# Estimates from a network trained on simulations for possibly hypothetical materials

interface of Ge<sub>0.40625</sub>Si<sub>0.59375</sub> with Ge, (001) orientation, at the in-plane lattice constant of Si<sub>0.75</sub>Ge<sub>0.25</sub>
functional: ML-HSE06 with spin–orbit coupling
remark: this method failed a lab check
hole barrier from the first layer into the second: -0.64 eV

amorphous Si96Ta4 oxide
functional: ML-DFT (r2SCAN)
remark: a learned potential made the glass
formation energy: -2.92 eV/atom

InCd<sub>2</sub>KCl<sub>6</sub> (space group No. 15)
functional: ML-r²SCAN+rVV10
estimated band gap: 3.03 eV

La3Ru2Sn7 (space group Cmmm)
functional: ML-DFT (r2SCAN)
plasma frequency: 3.06 eV

a-ZrO<sub>2</sub> with an AuBe metal gate, interfacial oxygen 7 nm⁻²
functional: ML-DFT (r2SCAN)
remark: a learned potential made the glass; this method failed a lab check
effective work function: 4.29 eV

PdMn<sub>4</sub>Ti<sub>5</sub> (space group No. 123), neutral palladium vacancy (VPd), Pd-rich regime
functional: ML-DFT (r2SCAN)
formation energy: 2.24 eV

Cd<sub>4</sub>Ca<sub>4</sub>Te<sub>3</sub>O<sub>3</sub>(110) surface (space group No. 25)
functional: ML-DFT (r2SCAN)
adsorption energy of OOH by r2SCAN: 2.58 eV

Rh<sub>6</sub>Ga<sub>3</sub>In<sub>2</sub>Sc<sub>5</sub>Ca<sub>3</sub> (space group No. 156)
functional: ML-DFT (r2SCAN)
estimated band gap: 0.00 eV

HfRh<sub>3</sub>–Si(110) interface, with Al segregated at the interface
functional: ML-DFT (r2SCAN)
interface energy: -1.01 J/m²

ScSr<sub>3</sub>Si<sub>2</sub>GeN<sub>7</sub> (space group No. 3)
functional: ML-DFT (r2SCAN)
electronic permittivity: 5.01

Fr4KTiWO3F9 (space group Pm)
functional: ML-DFT (r2SCAN)
shear modulus: 11.4 GPa

non-crystalline B<sub>36</sub>C<sub>7</sub>H<sub>37</sub>N<sub>20</sub> (1.964 g/cc)
functional: ML-r²SCAN+rVV10
remark: a learned potential made the glass
formation energy: -0.35 eV/atom